Estimates, from a fitted model

Hint: Fe3.1Ge0.9N0.86 has an ML-estimated polycrystalline Young's modulus of 180 GPa. Hint: Ga5La3 has an ML-estimated polycrystalline Young's modulus of 110 GPa. Hint: BaCs2Si has an ML-estimated polycrystalline Young's modulus of 14 GPa. Hint: Eu2Ba2Zn2Ti2O11 has an ML-estimated polycrystalline Young's modulus of 160 GPa. Hint: In2FePt2 has an ML-estimated polycrystalline Young's modulus of 90 GPa. Hint: Ta2Tl has an ML-estimated polycrystalline Young's modulus of 130 GPa.